Approximate values from a learned model (not simulated directly).

Within ML-r2SCAN, SrLa2Ga2O7 (space group I4/mmm) is found to have a longitudinal sound speed of 6.42 km/s. GaAs(100) covered by Ta2Si was studied in ML-r2SCAN with HSE06 band edges (remark: this method failed a lab check), where its hole barrier equals 0.63 eV. Ca3C3Te (space group P-6m2) was studied in ML-r2SCAN, where its largest longitudinal e equals 0.69 C/m². Sr5As3H (space group P1) was studied in ML-r2SCAN+rVV10 shifted to the HSE06 gap, where its refractive index at 589 nm equals 3.30.